Estimated by a model fitted to DFT

ML-HSE06 gives an Al dopant on an Y site next to interstitial Ni (Al_Y–Ni_i) in C-type yttrium oxide (remark: shallow levels aren't counted) an ε(+3/+2) − Ev of 0.73 eV.
ML-estimated HSE06 predicts that interstitial Fe next to an O self-interstitial (Fe_i–O_i) in α-alumina (remark: shallow levels aren't counted) has an ε(+3/+2) − Ev of 1.37 eV.